Estimated by a model fitted to DFT

HfO2 in P21/c, As migration by the interstitial mechanism, monoclinic, charge +5 by ML-predicted r2SCAN → migration barrier 2.81 eV
4H-silicon carbide, vacancy-assisted diffusion of substitutional hydrogen on carbon sites, q = -1 by ML-r2SCAN → migration barrier 2.95 eV